1. Fe₃Ca₂O₃Se₂(110) surface (space group Pbam, No. 55): ML-DFT-r2SCAN surface formation energy 0.7 J/m2
2. non-crystalline Te-Sb-Si (28 at.% Sb and 16 at.% Si, balance Te): ML-r2SCAN+rVV10 (remark: a learned potential made the glass) elastic modulus 19 GPa